Estimates for ideal, clean interfaces

Within estimated r2SCAN+rVV10, a film of cubic Ta₃Al₂C(110) on cubic Mg₂Sn(110) (remark: this method failed a lab check: work of separation) is found to have an ideal work of separation of 2.1 J m-2.

a film of α-Ti₃SiC₂(0001) on bcc Mo(100) was studied in estimated r2SCAN+rVV10, where its ideal work of separation equals 5.5 J m-2.

Within estimated r2SCAN+rVV10, a film of cubic MgPd(110) on cubic SrN₂O₆(110) (remark: this method failed a lab check: work of separation) is found to have an ideal work of separation of 0.6 J m-2.

C2/m Hf2Te(001) on P-6m2 MoC(11-20) was studied in estimated r2SCAN+rVV10, where its ideal work of separation equals 2.3 J m-2.